Surrogate-model predictions

| Formula | Space group | Case | Functional | Migration barrier [eV] |
|---|---|---|---|---|
| cadmium telluride | - | interstitial C (C_{i}) diffusion, q=+4 | estimated r2SCAN | 1.12 |
| rutile tin dioxide | P42/mnm | interstitial Ta (Ta_{i}) diffusion, q=+2 | estimated r2SCAN | 1.46 |
| monoclinic hafnium oxide | P21/c | migration of the N_{O}–V_{O} pair, q=+1 | ML-estimated HSE06 | 2.34 |
| ordered zinc blende SiGe | F-43m | interstitial Ta (Ta_{i}) diffusion, q=+3 | estimated HSE06 | 1.91 |
| monoclinic zirconia | P21/c | interstitial W (W_{i}) diffusion, q=+3 | surrogate HSE06 | 2.71 |
| bulk 2H-tungsten disulfide | P63/mmc | interstitial Sn (Sn_{i}) diffusion, q=+2 | surrogate r2SCAN | 1.44 |
| aluminum nitride | - | migration of the As_{Al}–V_{Al} pair, q=-1 | ML-estimated r2SCAN | 2.91 |
| hcp titanium | P63/mmc | migration of the Be_{Ti}–V_{Ti} pair | ML-r2SCAN | 0.9 |
| SiC | P63mc | La migration by the interstitial mechanism, 4H, charge +1 | ML-estimated HSE06 | 1.92 |
| fluorite-type calcium fluoride | Fm-3m | interstitial Au (Au_{i}) diffusion, q=-1 | ML-estimated r2SCAN | 1.06 |
| germanium | - | interstitial P (P_{i}) diffusion, q=0 | ML-r2SCAN | 0.36 |
| tetragonal tin monoxide | P4/nmm | interstitial Si (Si_{i}) diffusion, q=+4 | surrogate HSE06 | 1.56 |
| MgO | Fm-3m | Fe migration by the vacancy mechanism, rock-salt, on Mg's site, paired with a vacancy of Mg, charge -3 | ML-predicted r2SCAN | 1.64 |
| zircon-type ZrSiO4 | I41/amd | interstitial Sn (Sn_{i}) diffusion, q=+4 | ML-r2SCAN | 1.23 |
| rock salt tantalum carbide | Fm-3m | migration of the Ge_{C}–V_{C} pair | ML-estimated r2SCAN | 4.15 |
| zinc blende ZnS | F-43m | migration of the Cu_{Zn}–V_{Zn} pair, q=-2 | ML-predicted r2SCAN | 1.27 |
| bixbyite scandium oxide | Ia-3 | migration of the As_{O}–V_{O} pair, q=+1 | ML-predicted HSE06 | 2.24 |
| bulk 2H-molybdenum disulfide | P63/mmc | interstitial H (H_{i}) diffusion, q=-1 | ML-predicted r2SCAN | 0.77 |
| LaAlO3 | R-3c | Ge migration by the interstitial mechanism, rhombohedral, charge -2 | ML-predicted HSE06 | 1.26 |
| bixbyite yttrium oxide | Ia-3 | interstitial Au (Au_{i}) diffusion, q=+3 | estimated r2SCAN | 1.41 |
| wurtzite beryllium oxide | P63mc | interstitial I (I_{i}) diffusion, q=+3 | ML-predicted r2SCAN | 2.85 |
| aluminum arsenide | - | migration of the Sr_{Al}–V_{Al} pair, q=-4 | surrogate r2SCAN | 2.29 |
| diamond-cubic carbon | Fd-3m | migration of the Zn_{C}–V_{C} pair, q=+2 | estimated r2SCAN | 7.57 |
| GaP | F-43m | Co migration by the interstitial mechanism, zinc-blende, charge +2 | ML-estimated HSE06 | 0.73 |
| gallium arsenide | - | interstitial P (P_{i}) diffusion, q=+3 | ML-predicted r2SCAN | 1.45 |
| α-quartz silica | P3221 | interstitial Ga (Ga_{i}) diffusion, q=+1 | ML-predicted r2SCAN | 0.24 |
| TaN | P-6m2 | Se migration by the vacancy mechanism, WC-type, on N's site, paired with a vacancy of N | ML-r2SCAN | 4.59 |
| orthorhombic disilicon dinitride oxide | Cmc21 | interstitial F (F_{i}) diffusion, q=+1 | ML-HSE06 | 1.86 |
| rutile titanium dioxide | P42/mnm | interstitial Zn (Zn_{i}) diffusion, q=0 | ML-r2SCAN | 0.67 |
| hexagonal boron nitride | P63/mmc | interstitial Cr (Cr_{i}) diffusion, q=+1 | surrogate r2SCAN | 0.36 |
| rhombohedral lithium tantalate | R3c | interstitial Br (Br_{i}) diffusion, q=+3 | ML-estimated r2SCAN | 1.83 |
| gallium nitride | - | interstitial Cl (Cl_{i}) diffusion, q=+3 | estimated HSE06 | 1.66 |